Surrogate-model predictions

We ran estimated r²SCAN+rVV10 on P63/mmc Tb(0001) on P63/mmc Zr2InN(10-10) and found that its ideal work of separation (W<sub>sep</sub>) is 2.12 J m-2. When GdSb(100) with a WN(10-10) overlayer is calculated with estimated r²SCAN+rVV10, the ideal work of separation (W<sub>sep</sub>) is 1.66 J m-2. We ran estimated r²SCAN+rVV10 on BaF<sub>2</sub>(110) with a Na(100) overlayer (remark: this method failed a lab check: work of separation) and found that its ideal work of separation (W<sub>sep</sub>) is 0.45 J m-2. When P42/mnm IrO2(101) on Pmc21 InGaN2(010) [wurtzite (10-10)] is calculated with estimated r²SCAN+rVV10 (remark: this method failed a lab check: work of separation), the ideal work of separation (W<sub>sep</sub>) is 1.73 J m-2. We ran estimated r²SCAN+rVV10 on I4/mcm Zr2Ni(211) on Fm-3m LaTe(100) and found that its ideal work of separation (W<sub>sep</sub>) is 1.77 J m-2. When ZrNi<sub>3</sub>(10-10) with an Ac(111) overlayer is calculated with estimated r²SCAN+rVV10, the ideal work of separation (W<sub>sep</sub>) is 3.14 J m-2. When MnO<sub>2</sub>(110) with a VB(010) overlayer is calculated with estimated r²SCAN+rVV10 (remark: this method failed a lab check: work of separation), the ideal work of separation (W<sub>sep</sub>) is 3.87 J m-2. When CaWO<sub>4</sub>(001) with a cubic ZnS(100) overlayer is calculated with estimated r²SCAN+rVV10, the ideal work of separation (W<sub>sep</sub>) is 0.84 J m-2. We ran estimated r²SCAN+rVV10 on R-3m As(0001) on P41212 TeO2(101) (remark: this method failed a lab check: work of separation) and found that its ideal work of separation (W<sub>sep</sub>) is 0.28 J m-2. When BaO<sub>2</sub>(110) with a Co<sub>2</sub>AlSi<sub>2</sub>(0001) overlayer is calculated with estimated r²SCAN+rVV10 (remark: this method failed a lab check: work of separation), the ideal work of separation (W<sub>sep</sub>) is 0.81 J m-2. When SiO<sub>2</sub>(100) (P4<sub>1</sub>2<sub>1</sub>2) with a tetragonal MoO<sub>2</sub>(100) overlayer is calculated with estimated r²SCAN+rVV10 (remark: this method failed a lab check: work of separation), the ideal work of separation (W<sub>sep</sub>) is 2.75 J m-2. When Ag<sub>2</sub>SO<sub>4</sub>(011) with a Co<sub>2</sub>FeAl(110) overlayer is calculated with estimated r²SCAN+rVV10 (remark: this method failed a lab check: work of separation), the ideal work of separation (W<sub>sep</sub>) is 1.55 J m-2. When P63/mmc PtSn(10-11) on F-43m CuI(100) is calculated with estimated r²SCAN+rVV10 (remark: this method failed a lab check: work of separation), the ideal work of separation (W<sub>sep</sub>) is 1.07 J m-2. When P63/mmc Hf(0001) on P4/nmm NdOCl(001) is calculated with estimated r²SCAN+rVV10 (remark: this method failed a lab check: work of separation), the ideal work of separation (W<sub>sep</sub>) is 0.88 J m-2. When Co<sub>2</sub>Si(001) with a DyH<sub>2</sub>(111) overlayer is calculated with estimated r²SCAN+rVV10, the ideal work of separation (W<sub>sep</sub>) is 2.51 J m-2. When IrGe(011) with a NbRh<sub>3</sub>(100) overlayer is calculated with estimated r²SCAN+rVV10, the ideal work of separation (W<sub>sep</sub>) is 3.81 J m-2. We ran estimated r²SCAN+rVV10 on BaS(100) with a LaPb<sub>3</sub>(100) overlayer (remark: this method failed a lab check: work of separation) and found that its ideal work of separation (W<sub>sep</sub>) is 0.59 J m-2. When InI(010) with a Rb<sub>2</sub>Se<sub>3</sub>(110) overlayer is calculated with estimated r²SCAN+rVV10, the ideal work of separation (W<sub>sep</sub>) is 0.26 J m-2. We ran estimated r²SCAN+rVV10 on TiIr<sub>3</sub>(100) with a MnAs(10-10) overlayer and found that its ideal work of separation (W<sub>sep</sub>) is 3.37 J m-2. We ran estimated r²SCAN+rVV10 on NiAl(110) with a SrSn<sub>2</sub>As<sub>2</sub>(0001) overlayer and found that its ideal work of separation (W<sub>sep</sub>) is 1.04 J m-2. We ran estimated r²SCAN+rVV10 on K<sub>3</sub>Bi(10-11) with a TiTc(100) overlayer (remark: this method failed a lab check: work of separation) and found that its ideal work of separation (W<sub>sep</sub>) is 1.26 J m-2. We ran estimated r²SCAN+rVV10 on Nb<sub>3</sub>B<sub>4</sub>(001) with a Zr(10-11) overlayer and found that its ideal work of separation (W<sub>sep</sub>) is 4.38 J m-2. We ran estimated r²SCAN+rVV10 on Rh(111) deposited on CaMoO<sub>4</sub>(112) (remark: this method failed a lab check: a work of adhesion's change between two substrates) and found that its separation work is 0.81 J m-2. When Ce(111) deposited on ZrSi(210) is calculated with estimated r²SCAN+rVV10 (remark: this method has passed no lab check, and failed one on pairs that react), the separation work is 2.66 J m-2. We ran estimated r²SCAN+rVV10 on P-4m2 AlInAs2(001) [zincblende (100)] on P42/nmc HfO2(001) and found that its ideal work of separation (W<sub>sep</sub>) is 0.56 J m-2. When Pm-3m RuAl(110) on Pnma SrZrO3(010) is calculated with estimated r²SCAN+rVV10 (remark: this method failed a lab check: work of separation), the ideal work of separation (W<sub>sep</sub>) is 1.65 J m-2. We ran estimated r²SCAN+rVV10 on FePt(001) with a Pd<sub>5</sub>B<sub>2</sub>(100) overlayer and found that its ideal work of separation (W<sub>sep</sub>) is 4.46 J m-2. We ran estimated r²SCAN+rVV10 on KLaO<sub>2</sub>(0001) with a CrSb(0001) overlayer (remark: this method failed a lab check: work of separation) and found that its ideal work of separation (W<sub>sep</sub>) is 0.43 J m-2. When MgSb<sub>2</sub>O<sub>6</sub>(100) with a CuAu(001) overlayer is calculated with estimated r²SCAN+rVV10 (remark: this method failed a lab check: work of separation), the ideal work of separation (W<sub>sep</sub>) is 1.9 J m-2. When rhombohedral LaAlO<sub>3</sub>(0001) with a ScPd<sub>3</sub>(111) overlayer is calculated with estimated r²SCAN+rVV10 (remark: this method failed a lab check: work of separation), the ideal work of separation (W<sub>sep</sub>) is 1.6 J m-2. When Pm-3m NiAl(110) on Cmcm HfTe5(010) is calculated with estimated r²SCAN+rVV10, the ideal work of separation (W<sub>sep</sub>) is 0.66 J m-2. When Fe<sub>4</sub>N(111) with a ZrMo<sub>2</sub>(111) overlayer is calculated with estimated r²SCAN+rVV10, the ideal work of separation (W<sub>sep</sub>) is 5.17 J m-2.